Ti2Sn3O10 (Cmm2), Co on Ti's site | an ML model of the study of a defect (r2SCAN, against HSE06's band edges) (remark: further charges may be stable) | energy of formation of the defect with the Fermi energy at the gap centre, in the growth limit that favours it 0.92 eV
As2BaGeO8 (C2/m), interstitial Ba, in the growth that favours it most | ML-r2SCAN with HSE06 band edges (remark: further charges may be stable) | ΔHf (EF = E_VBM + Eg/2) 2.82 eV
BaC6Te (R3c), interstitial Ba, in the growth that favours it most | ML-r2SCAN with HSE06 band edges (remark: further charges may be stable) | ΔHf (EF = E_VBM + Eg/2) 2.89 eV
AuOTeY (P21/c), Ba dopant on an Au site, in the growth that favours it most | ML-r2SCAN with HSE06 band edges (remark: further charges may be stable) | ΔHf (EF = E_VBM + Eg/2) 3.09 eV
C20F28MgN2 (P-1), Ga dopant on a C site | an ML model of the study of a defect (r2SCAN+rVV10, against HSE06's band edges) (remark: further charges may be stable) | energy of formation of the defect with the Fermi energy at the gap centre, in the growth limit that favours it 4.69 eV
ClCuP4Se3 (P21/c), Se vacancy defect, in the growth that favours it most | ML-r2SCAN+rVV10 with HSE06 band edges (remark: further charges may be stable) | ΔHf (EF = E_VBM + Eg/2) 1.08 eV
BaCaHgSb2 (Cmc21), Na in an interstitial position | an ML model of the study of a defect (r2SCAN+rVV10, against HSE06's band edges) (remark: further charges may be stable) | energy of formation of the defect with the Fermi energy at the gap centre, in the growth limit that favours it 0.84 eV
ordered Cd0.5Zn0.5Te (Cm), Ga dopant on a Zn site, in the growth that favours it most | ML-r2SCAN+rVV10 with HSE06 band edges (remark: further charges may be stable) | ΔHf (EF = E_VBM + Eg/2) 0.27 eV
CdMgTe4Zn2 (I-42m), H in an interstitial position, in the growth that favours it most | ML-r2SCAN+rVV10 with HSE06 band edges (remark: further charges may be stable) | ΔHf (EF = E_VBM + Eg/2) 2.03 eV
AgLa3S7Si (P63), Ba dopant on a La site, in the growth that favours it most | ML-r2SCAN with HSE06 band edges (remark: further charges may be stable) | ΔHf (EF = E_VBM + Eg/2) 0.06 eV
spinel Li2Mn3O8Zn, interstitial O, in the growth that favours it most | ML-r2SCAN with HSE06 band edges (remark: further charges may be stable) | ΔHf (EF = E_VBM + Eg/2) 3.08 eV
B2Be3N2O3 (R3m), Fe dopant on a Be site | an ML model of the study of a defect (r2SCAN, against HSE06's band edges) (remark: further charges may be stable) | energy of formation of the defect with the Fermi energy at the gap centre, in the growth limit that favours it 1.98 eV